Machine-learning estimates, not calculations

BeAl2O4(100) on Th3N4(0001) / estimated r²SCAN+rVV10 / work of interfacial separation: 2.23 J/m²
AuSn(0001) on Ca3SiO(110) / estimated r²SCAN+rVV10 (remark: this method failed a lab check: work of separation) / work of interfacial separation: 1.94 J/m²